| formula | space group | method | predicted band gap [eV] |
|---|---|---|---|
| H₂₀C₂₉S₅O₆ | C2/m | ML-HSE06 | 1.8 |
| LiTaSe₃ | Cmcm | ML-HSE06 | 0.0 |
| Sc₃PdSi₃ | Pnma | ML-HSE06 | 0.0 |
| KSrVS₄ | P2₁/m | ML-HSE06 | 2.4 |
| BaLi₂CuSe₂ | C2/m | ML-HSE06 | 1.1 |
| Ba₂TiO₄ | I4/mmm | an ML model of an optimally tuned hybrid with spin-orbit coupling | 3.9 |
| Sr2TaH10Pt | C2/c | ML-HSE06 | 0.1 |
| SrCd₂Bi₂ | R-3m | ML-HSE06+D3 | 0.0 |
| K₂CN₂ | C2/m | ML-evGW0 | 6.3 |
| Cs₄NaLi₃O₄ | P2₁/c | ML-G0W0 with spin-orbit coupling | 4.3 |
| Sr₂Ag₂ZnO₂S₂ | I2₁2₁2₁ | ML-HSE06 | 1.8 |
| Gd₂ZrSe₅ | Pnma | ML-HSE06 | 1.5 |
| Sr₆Ba₂As₂S₅ | R-3m | ML-HSE06 | 1.7 |
| Rb₂YAcSe₄ | P2/m | ML-HSE06 | 3.0 |
| Ba₈Pd₄Sc₃O₁₈ | Pm-3m | ML-HSE06 | 0.0 |
| CuPdON | Cmce | ML-HSE06 | 0.7 |
| CaMgSnS₄ | P4₁22 | ML-HSE06 | 2.4 |
| Ba₃Si₂As₄ | C2/c | an ML model of an optimally tuned hybrid with spin-orbit coupling | 1.5 |
| Cs₂Cu₂CaSe₄ | Ibam | ML-HSE06 | 0.0 |
| IrY₃As₂ | P1 | ML-HSE06 | 0.2 |
| Cs₂RbTiF₆ | C2/m | ML-HSE06 | 3.2 |
| PbCoF₄ | I4/mcm | ML-HSE06 | 4.7 |
| OPtTe | C2/m | ML-HSE06 | 0.1 |
| Ca3ThMgC3N8 | R3 | ML-HSE06 | 4.0 |